% Ag4PrSb3: ML-estimated mean atomic volume = 22.7 Å³ per atom